# Properties predicted by machine learning for materials that may not exist (not first-principles results)

Crystal; Symmetry; System; Functional; Remark; Result
V6AlGe; Pm-3; -; ML-r²SCAN; -; plasma frequency ω_p 2.88 eV
Co3Ag/amorphous ZrO2; -; -; ML-r²SCAN; a learned potential made the glass; W_sep (unrelaxed) 0.81 J/m2
MgGaAl2ZrN5; R3m, rhombohedral; -; ML-r²SCAN; -; formation energy per atom -1.34 eV atom⁻¹
Sr8Y3Ag3Ge2Bi8; P21/m, monoclinic; (001) slab; ML-r²SCAN; -; E_vac − E_F 3.03 eV
K(110)–CdF2(110) (fluorite structure) interface; -; -; ML-r2SCAN+rVV10 with HSE06 band edges; -; n-type Schottky barrier height -0.23 eV
strontium diarsenate; C2/m, monoclinic; -; ML-HSE06, on the structure from r2SCANh; -; ε_∞ (HSE06) 2.67
SrSe(100) deposited on BaTi2O5(10-1); -; -; ML-r2SCAN+rVV10 with HSE06 band edges; -; valence-band edge of the film above that of the substrate 1.86 eV
Be3Al2Ga3P3O18; P-62c, hexagonal; -; ML-HSE; -; formation energy per atom -2.50 eV atom⁻¹
P63/mmc Ru(0001) on P63mc BeO(10-10); -; -; ML-r2SCAN+rVV10 with HSE06 band edges; this method failed a lab check; n-type Schottky barrier height 5.22 eV
Ba3Th3BiAsS12; P-4m2, tetragonal; -; ML-r2SCAN+rVV10; -; conduction-band effective mass 0.58 m0
LaPt2 on top of SiGe(001); -; -; ML-r²SCAN; -; interface energy E_int -0.06 J/m2
Al4In3As7; C2, monoclinic; -; ML-HSE; -; estimated electronic band gap 1.75 eV